Surrogate-model predictions

According to ML-r²SCAN+rVV10, I41/amd TbAsO4(110) on I4/mcm CsN3(101) has a work of separation of 0.76 J/m².
At the ML-r²SCAN+rVV10 level, cubic Ir$_{2}$P(110) on orthorhombic Sr$_{2}$Nb$_{2}$O$_{7}$(010) (remark: this method failed a lab check: work of separation) shows a work of separation of 1.02 J/m².